Task: estimate the ML-r2SCAN+rVV10 result for Si51C27Na15O7 glass (density 2.374 g/cm³) (remark: a learned potential made the glass).
Answer: E_form -0.20 eV atom⁻¹

Q: What does ML-r2SCAN+rVV10 give for amorphous Hf52Al26B22 oxide (remark: a learned potential made the glass)?
A: The E_form is -3.37 eV atom⁻¹.

Task: estimate the ML-r2SCAN+rVV10 result for Si10Te52Se38 glass (remark: a learned potential made the glass).
Answer: E_form -0.03 eV atom⁻¹

Task: estimate the ML-r2SCAN+rVV10 result for amorphous Si47Ca29Al24 oxynitride with 59% N (remark: a learned potential made the glass).
Answer: E_form -2.04 eV atom⁻¹

Task: estimate the ML-r2SCAN+rVV10 result for 83.7SnO2-10.5Al2O3-5.8In2O3 glass (mol%) (remark: a learned potential made the glass).
Answer: E_form -1.97 eV atom⁻¹

Q: What does ML-r2SCAN+rVV10 give for amorphous Sb46As8Se46 (remark: a learned potential made the glass)?
A: The E_form is -0.10 eV atom⁻¹.

Q: What does ML-DFT (r2SCAN) give for glassy Ta34Fe19W31P16 (remark: a learned potential made the glass)?
A: The E_form is -0.02 eV atom⁻¹.

Task: estimate the ML-DFT (r2SCAN) result for glassy Ni72Ti20Fe8 (remark: a learned potential made the glass).
Answer: E_form -0.18 eV atom⁻¹

Q: What does ML-r2SCAN+rVV10 give for amorphous Bi50La50 at 2.279 g/cm³ (remark: a learned potential made the glass)?
A: The E_form is -1.01 eV atom⁻¹.

Task: estimate the ML-r2SCAN+rVV10 result for Si86P8N6 glass (density 2.244 g/cm³) (remark: a learned potential made the glass).
Answer: E_form 0.15 eV atom⁻¹

Task: estimate the ML-r2SCAN+rVV10 result for Zr0.76Al0.24O0.825N0.703 glass (remark: a learned potential made the glass).
Answer: E_form -2.60 eV atom⁻¹

Q: What does ML-DFT (r2SCAN) give for glassy Zr66P21Si13 (remark: a learned potential made the glass)?
A: The E_form is -0.81 eV atom⁻¹.

Task: estimate the ML-r2SCAN+rVV10 result for amorphous Se48Ge41Zn11 oxide (remark: a learned potential made the glass).
Answer: E_form -1.40 eV atom⁻¹

Task: estimate the ML-r2SCAN+rVV10 result for Ge49Sb10Ag6Te35 glass (remark: a learned potential made the glass).
Answer: E_form 0.11 eV atom⁻¹

Q: What does ML-r2SCAN+rVV10 give for amorphous Mo90La10 oxide (remark: a learned potential made the glass)?
A: The E_form is -2.40 eV atom⁻¹.

Task: estimate the ML-DFT (r2SCAN) result for amorphous Ni78Ta13W9 (remark: a learned potential made the glass).
Answer: E_form -0.02 eV atom⁻¹

Q: What does ML-DFT (r2SCAN) give for glassy Co74Hf15Si7B4 (remark: a learned potential made the glass)?
A: The E_form is -0.09 eV atom⁻¹.

Task: estimate the ML-r2SCAN+rVV10 result for Nb5Se32Te63 glass (remark: a learned potential made the glass).
Answer: E_form 0.04 eV atom⁻¹

Q: What does ML-r2SCAN+rVV10 give for Si19P34S40Te7 glass (remark: a learned potential made the glass)?
A: The E_form is -0.28 eV atom⁻¹.

Q: What does ML-r2SCAN+rVV10 give for amorphous Si57Mg19Ba13B11 oxynitride with 55% N (remark: a learned potential made the glass)?
A: The E_form is -1.93 eV atom⁻¹.

Task: estimate the ML-r2SCAN+rVV10 result for Ca59Nb31Se10 glass (remark: a learned potential made the glass).
Answer: E_form -0.08 eV atom⁻¹

Q: What does ML-DFT (r2SCAN) give for glassy Ta62Ti29Ca9 (remark: a learned potential made the glass)?
A: The E_form is 0.25 eV atom⁻¹.

Q: What does ML-r2SCAN+rVV10 give for 74TeO2-26GeO2 glass (mol%) (remark: a learned potential made the glass)?
A: The E_form is -1.25 eV atom⁻¹.

Task: estimate the ML-r2SCAN+rVV10 result for Si8Se58Ti34 glass (remark: a learned potential made the glass).
Answer: E_form -1.00 eV atom⁻¹

Task: estimate the ML-r2SCAN+rVV10 result for amorphous Sb30As70 (remark: a learned potential made the glass).
Answer: E_form 0.09 eV atom⁻¹

Q: What does ML-r2SCAN+rVV10 give for amorphous Sr82Nb18 oxide (remark: a learned potential made the glass)?
A: The E_form is -3.04 eV atom⁻¹.

Task: estimate the ML-r2SCAN+rVV10 result for amorphous Hf53Y47 oxynitride with 76% N (remark: a learned potential made the glass).
Answer: E_form -2.23 eV atom⁻¹

Q: What does ML-r2SCAN+rVV10 give for B65H20C9Zr6 glass (density 2.025 g/cm³) (remark: a learned potential made the glass)?
A: The E_form is 0.02 eV atom⁻¹.

Task: estimate the ML-r2SCAN+rVV10 result for Ge21Sn7Te28S44 glass (remark: a learned potential made the glass).
Answer: E_form -0.17 eV atom⁻¹

Q: What does ML-r2SCAN+rVV10 give for 79HfO2-17SiO2-4TiO2 glass (mol%) (remark: a learned potential made the glass)?
A: The E_form is -3.57 eV atom⁻¹.

Q: What does ML-r2SCAN+rVV10 give for amorphous Zn43Sr25Bi17Sb15 oxide (remark: a learned potential made the glass)?
A: The E_form is -1.90 eV atom⁻¹.

Q: What does ML-r2SCAN+rVV10 give for amorphous Hf86Ta7Si7 oxide (remark: a learned potential made the glass)?
A: The E_form is -3.63 eV atom⁻¹.